Rough figures, taken from calculations and perturbed at random

According to approximate HSE06, the 1NN complex of a vacancy left by a missing Si atom with the V_O defect in zircon, ZrSiO4 (remark: the host may rearrange around v_O–v_Si(+1); v_O–v_Si can rearrange into a lower defect) has a ε(+1/-2) above the valence band maximum of 2.53 eV.
At the approximate r2SCAN level, interstitial Be diffusion in HfZrO4 (space group Pc) (ordered ferroelectric, charge +2) shows a long-range migration barrier (along [1 0 0]) of 1.08 eV.
At the approximate HSE06 level, Ge on Ga's site next to N on O's site in beta-Ga2O3 (space group C2/m) (remark: the host may rearrange around Ge_Ga–N_O(+3)) shows a binding energy (positive if they attract) (Ge_Ga(+1) + N_O(+2) → Ge_Ga–N_O(+3)) of -0.54 eV.
At the approximate HSE06 level, the N_O-V_O complex in monoclinic HfO2 (space group P21/c) shows a binding energy of the pair in charge state +4 of -0.66 eV.
At the approximate HSE06 level, a complex of the As-on-Si substitution and a vacancy left by a missing Si atom at nearest-neighbour separation in diamond cubic Si (space group Fd-3m) shows a pair binding energy (As_Si(+1) + v_Si(0) → As_Si–v_Si(+1)) of 1.18 eV.
According to approximate HSE06, C occupying one N site as a nearest neighbour of an interstitial O atom in β-Si3N4 (space group P63/m) has a charge-conserving binding energy for C_N(0) + O_i(0) → C_N–O_i(0) of 1.73 eV.
At the approximate HSE06 level, the Be_Si-N_C complex in 4H-SiC shows a complex binding energy for total charge -1 of 1.72 eV.
According to approximate HSE06, N replacing an O atom next to interstitial F in monoclinic ZrO2 (space group P21/c) (remark: N_O–F_i(0) can rearrange into a lower defect; N_O–F_i can rearrange into a lower defect; F_i can rearrange into a lower defect) has a binding energy of the 0 complex of 1.4 eV.
According to approximate HSE06, the Ge_Si-Sn_Si complex in α-quartz SiO2 has a fixed-charge binding energy for Ge_Si(0) + Sn_Si(-1) → Ge_Si–Sn_Si(-1) of -0.09 eV.
At the approximate HSE06 level, the B_Al-Zr_Al complex in wurtzite AlN (remark: some electrons of B_Al–Zr_Al(-2) may be the host's own) shows a transition level above valence band (-1/-2) of 5.61 eV.
According to approximate HSE06, the C_Al-H_i pair in alpha-Al2O3 (space group R-3c) (remark: C_Al–H_i(+2) may not be converged) has a binding energy (positive if they attract) (Fermi level at the valence band's top) of 0.49 eV.
At the approximate HSE06 level, B on the C sublattice and substitutional Al on the C site side by side in diamond shows a binding energy for all-neutral constituents of 2.54 eV.
According to approximate HSE06, one N atom in place of a host Se atom paired with one Ta atom in place of a host W atom at nearest-neighbour distance in 2H-WSe2 has a binding energy of the -1 complex of -0.12 eV.
According to approximate HSE06, Y substituting for Hf as a nearest neighbour of F on the O sublattice in zircon-type HfSiO4 has a transition level above valence band (+1/0) of -0.07 eV.
At the approximate HSE06 level, the N_O-Y_Ge complex in hexagonal GeO2 (remark: N_O–Y_Ge can rearrange into a lower defect) shows a E_C − ε(0/-1) of 1.76 eV.
At the approximate HSE06 level, the N_O-V_O complex in hexagonal La2O3 (remark: a level of N_O–v_O may be missing) shows a binding energy (positive if they attract) (N_O(-1) + v_O(0) → N_O–v_O(-1)) of -0.1 eV.
At the approximate HSE06 level, a complex of Ag substituting for Zn and a vacant O site in wurtzite ZnO (space group P63mc) shows a transition level for +2/+1 relative to the VBM of 0.45 eV.
At the approximate HSE06 level, substitutional Ca on the La sublattice in rhombohedral perovskite LaAlO3 shows a ε(+1/0) − E_V of 0.48 eV.
According to approximate HSE06, Be on Ga's site next to Ga on As's site in cubic GaAs has a binding energy (positive if they attract) (Be_Ga(-1) + Ga_As(0) → Be_Ga–Ga_As(-1)) of 0.46 eV.
According to approximate HSE06, C substituting for Ga paired with C substituting for N in wurtzite GaN (remark: the host may rearrange around C_Ga–C_N(+3)) has a transition level for +3/+1 relative to the VBM of 0.42 eV.
According to approximate HSE06, O in interstitial configuration in charge state 0 in InGaAs2 (space group P-4m2) (ordered zinc-blende) has a hopping barrier for long-range diffusion (within the (0 0 1) plane) of 1.51 eV.
According to approximate r2SCAN, the Br interstitial in the +1 charge state in Y3Al5O12 (garnet) has a diffusion barrier (in all three dimensions) of 0.9 eV.
At the approximate HSE06 level, the S monovacancy and the H_i defect on neighbouring sites in bulk 2H-MoS2 shows a binding energy (positive if they attract) (v_S(-1) + H_i(+1) → v_S–H_i(0)) of 1.7 eV.
According to approximate r2SCAN, the Cu_Ni-V_Ni pair in NiSi (orthorhombic) has a migration enthalpy (along [0 1 0]) of 2.29 eV.
According to approximate r2SCAN, Be_Sc–V_Sc pair with charge -4 in Sc2O3 (space group Ia-3) (bixbyite) (remark: The guest and the vacancy have formal charges of one sign, so they may repel, and be kept together only by the definition) has a long-range migration barrier (in all three dimensions) of 2.44 eV.
At the approximate HSE06 level, the N vacancy as a nearest neighbour of a vacancy left by a missing B atom in bulk hexagonal BN (remark: v_B can rearrange into a lower defect) shows a binding energy associated with v_B(-1) + v_N(0) → v_B–v_N(-1) of 6.07 eV.
According to approximate HSE06, a vacant yttrium site beside calcium on the yttrium site in bixbyite Y2O3 (remark: Ca_Y–v_Y(+2) can rearrange into a lower defect; the host may rearrange around Ca_Y–v_Y(+2); the host may rearrange around Ca_Y–v_Y(+1)) has an energy of the +2/+1 transition above the valence band top of 0.09 eV.
According to approximate r2SCAN, interstitial F diffusion in BeO (space group P63mc) (wurtzite, charge +1) (remark: At the highest saddle the closed shell isn't the lowest electronic state) has a migration enthalpy (in all three dimensions) of 1.99 eV.
At the approximate HSE06 level, Ga on Mg's site next to interstitial H in rock-salt MgO shows a binding energy (positive if they attract) (Ga_Mg(+1) + H_i(+1) → Ga_Mg–H_i(+2)) of -0.33 eV.